Machine-learning estimates, not calculations

Compound & Theory & Work of separation [J/m²] \\
\hline
orthorhombic InS (010)/monoclinic Bi$_{2}$In$_{4}$S$_{9}$ (001) junction & estimated r2SCAN+rVV10 & 0.77 \\
Cc Ga2Se3(010) on F-43m BeTe(110) & estimated r2SCAN+rVV10 & 1.04 \\